Surrogate-model predictions

Q: What does estimated HSE06 give for B migration by the interstitial mechanism in GeO2 (P42/mnm) (rutile, charge +1)?
A: The migration barrier is 1.34 eV.

Task: estimate the ML-estimated r2SCAN result for Pt migration by the interstitial mechanism in LiTaO3 (R3c) (rhombohedral, charge +4).
Answer: migration barrier 2.93 eV